Estimates for ideal, clean interfaces

With ML-r²SCAN+rVV10, we obtain for the GaP(100) [F-43m]/TiP2S6(100) [Fdd2] interface a work of separation of 0.31 J/m². Calculations on the Ni2B(101) [I4/mcm]/ScGe(001) [Cmcm] interface with ML-r²SCAN+rVV10 yield a work of separation of 3.19 J/m². Calculations on the CoPt(001) [P4/mmm]/ZrB2(10-11) [P6/mmm] interface with ML-r²SCAN+rVV10 yield a work of separation of 4.2 J/m². With ML-r²SCAN+rVV10, we obtain for the RuAl(110) [Pm-3m]/Sb2Te(0001) [P-3m1] interface a work of separation of 1.78 J/m². Calculations on the PtTe2(0001) [P-3m1]/DyH2(111) [Fm-3m] interface with ML-r²SCAN+rVV10 yield a work of separation of 1.22 J/m². Calculations on the Zr5Ge3(0001) [P6_3/mcm]/RuAl(111) [Pm-3m] interface with ML-r²SCAN+rVV10 yield a work of separation of 4.73 J/m². With ML-r²SCAN+rVV10, we obtain for the ScRh3(100) [Pm-3m]/GaSe(0001) [P-6m2] interface (remark: this method failed a lab check: work of separation) a work of separation of 1.24 J/m². Calculations on F-43m GaAs(110) on Pm-3m PbTiO3(110) with ML-r²SCAN+rVV10 yield a work of separation of 1.4 J/m². With ML-r²SCAN+rVV10, we obtain for P63/mmc Ho(0001) on P63mc Ru7B3(0001) a work of separation of 4.68 J/m². Calculations on the Ta2GaC(0001) [P6_3/mmc]/AgCl(100) [Fm-3m] interface with ML-r²SCAN+rVV10 (remark: this method failed a lab check: work of separation) yield a work of separation of 2.42 J/m². Calculations on the WC-terminated W2C(110) (ζ-Fe2N type)–Au(001) interface with ML-r²SCAN+rVV10 (remark: this method has passed no lab check, and failed one on pairs that react) yield a work of separation of 3.06 J/m². Calculations on I-4 Cu2ZnGeTe4(001) on Fm-3m TbN(100) with ML-r²SCAN+rVV10 yield a work of separation of 1.08 J/m². With ML-r²SCAN+rVV10, we obtain for the K2PtCl4(001) [P4/mmm]/Lu2Ti2O7(100) [Fd-3m] interface a work of separation of 0.79 J/m². Calculations on the Ti(10-10) [P6_3/mmc]/ScPt3(111) [Pm-3m] interface with ML-r²SCAN+rVV10 yield a work of separation of 5.16 J/m². With ML-r²SCAN+rVV10, we obtain for the Na(110) [Im-3m]/MgBe2N2(0001) [P-3m1] interface (remark: this method failed a lab check: work of separation) a work of separation of 0.28 J/m². With ML-r²SCAN+rVV10, we obtain for the ThN(100) [Fm-3m]/MoTe2(001) [P2_1/m] interface a work of separation of 1.37 J/m². With ML-r²SCAN+rVV10, we obtain for Immm K2PtS2(001) on Fd-3m Ca2Ta2O7(110) a work of separation of 0.53 J/m². With ML-r²SCAN+rVV10, we obtain for the Ni3B(001) [Pnma]/Hf(10-10) [P6_3/mmc] interface a work of separation of 6.04 J/m². Calculations on the YCo5(11-21) [P6/mmm]/PbTiO3(100) [P4mm] interface with ML-r²SCAN+rVV10 (remark: this method failed a lab check: work of separation) yield a work of separation of 2.15 J/m². Calculations on the MgF2(100) [P4_2/mnm]/BP(100) [F-43m] interface with ML-r²SCAN+rVV10 yield a work of separation of 0.41 J/m². Calculations on the Ta2Te3(20-1) [C2/m]/Hf2Ge(112) [I4/mcm] interface with ML-r²SCAN+rVV10 yield a work of separation of 1.35 J/m². With ML-r²SCAN+rVV10, we obtain for the Bi4Se3(0001) [R-3m]/Cu(100) [Fm-3m] interface a work of separation of 1.17 J/m². Calculations on Ru(0001) on CaMoO4(001) (scheelite structure) with ML-r²SCAN+rVV10 (remark: this method failed a lab check: a work of adhesion's change between two substrates) yield a work of separation of 1.07 J/m². With ML-r²SCAN+rVV10, we obtain for the GaSe(0001) [P6_3/mmc]/PdF4(110) [Fdd2] interface a work of separation of 0.55 J/m². With ML-r²SCAN+rVV10, we obtain for Pnma Pd3B(001) on P6/mmm AlB2(0001) a work of separation of 3.83 J/m². With ML-r²SCAN+rVV10, we obtain for the GaP(110) [F-43m]/AgI(100) [F-43m] interface a work of separation of 0.42 J/m². Calculations on P6/mmm LaGa2(10-12) on Im-3m Nb(110) with ML-r²SCAN+rVV10 yield a work of separation of 2.72 J/m². Calculations on the ScAl3(110) [Pm-3m]/TaN(11-20) [P-6m2] interface with ML-r²SCAN+rVV10 yield a work of separation of 3.51 J/m². Calculations on I23 Bi12SiO20(100) on P4/nmm Ba2OTe(001) with ML-r²SCAN+rVV10 yield a work of separation of 0.64 J/m². Calculations on Pm-3m Sr3BiN(110) on I4/mmm Ba2ZrS4(001) with ML-r²SCAN+rVV10 yield a work of separation of 0.61 J/m². With ML-r²SCAN+rVV10, we obtain for P-31c Ti6O(10-10) on Fddd TiSi2(111) a work of separation of 4.17 J/m². With ML-r²SCAN+rVV10, we obtain for the PdHg(101) [P4/mmm]/W(110) [Im-3m] interface a work of separation of 3.35 J/m².